# A fitted model's guesses for possibly hypothetical materials

Calculations on LiGaTe2 [I4/mcm] with ML-r²SCAN+rVV10, quasi-harmonic to first order yield a mean linear thermal expansion at 300 K by r2SCAN of 25.2 10⁻⁶/K.
With ML-DFT (r2SCAN), we obtain for IrZn₃ [P6₃/mmc] a mean linear thermal expansion at 300 K of 14.2 ppm/K.